Surrogate-model predictions for materials that may not exist (not first-principles results).

Calculations on Fm-3m Ag(100) on C2/c Bi2Se3O10(11-1) with ML-r2SCAN+rVV10 (remark: this method failed a lab check) yield a work of separation per unit area of 0.53 J/m2.

With ML-r2SCAN+rVV10, we obtain for CdC2O4·3H2O (space group P-1) an enthalpy of formation of -1.13 eV per atom.

With ML-r2SCAN+rVV10, we obtain for tetragonal AlGaAs₂ (100) [zincblende (110)] on top of tetragonal Ba₂CaWO₆ (112) (remark: this method failed a lab check) a work of separation per unit area of 1.46 J/m2.

With ML-r2SCAN, we obtain for the (101) surface plane of Ir4 Si3 V1 Y2 (space group P-4m2, tetragonal) a surface formation energy of 2.01 J/m2.

Calculations on C1 Mn2 (space group Fd-3m, cubic) with ML-r2SCAN+rVV10 yield an enthalpy of formation of 0.06 eV per atom.

With ML-r2SCAN+rVV10, we obtain for Ag(111) on LaB6(111) (calcium hexaboride structure) (remark: this method failed a lab check) an interface separation energy of 1.35 J/m2.

Calculations on a-Ag₁₄Al₁₄Se₄₈S₂₄ with ML-r2SCAN (remark: a learned potential made the glass) yield a static dielectric constant ε0 of 13.6.

Calculations on the (20-1) surface of RbAgZrSeS2 (space group P21/m) (from the bulk band edges) with ML-r2SCAN+rVV10 yield a valence band maximum below the vacuum level of 3.01 eV.

Calculations on I-42d AgAlTe2(110) on P43212 Cu2S(100) with ML-r2SCAN+rVV10 (remark: this method failed a lab check) yield a work of separation per unit area of 0.57 J/m2.

With ML-GW (G0W0 from r2SCAN), we obtain for magnesium rubidium phosphate (RbMgPO₄) (space group Pnma, orthorhombic) a predicted bandgap energy of 8.19 eV.

With ML-r2SCAN+rVV10 with HSE06 band edges, we obtain for Pnma BaSi2O5(100) on R-3m Ba2NF(10-11) a valence band offset of BaSi₂O₅ with respect to Ba₂NF of -4.08 eV.

Calculations on the V_Pa× defect in Ga1 O4 Pa1 (space group P-1, triclinic) (Pa-rich chemical potentials) with ML-r2SCAN yield an E_f of 15.94 eV.

With ML-r2SCAN+rVV10 with HSE06 band edges, we obtain for the β-PbF₂ (111)/cubic NaCl (100) interface a valence band offset of PbF₂ with respect to NaCl of 0.05 eV.

Calculations on Eu2Pd2O7 (space group Fd-3m) with ML-r2SCAN yield an enthalpy of formation of -1.79 eV per atom.

Calculations on As1 Pd1 Pt5 (space group P4/mmm, tetragonal) with ML-r2SCAN yield a predicted bandgap energy of 0.00 eV.

Calculations on Al31ReO48 (space group R3) with ML-r2SCAN+rVV10 (remark: without LO-TO splitting) yield a highest optical phonon frequency at Γ of 865 cm-1.